A fitted model's guesses (not first-principles results)

compound & theory & specific interfacial energy [J/m²] \\
\hline
V3Pt on ZnTe(001) & ML-r²SCAN & 1.35 \\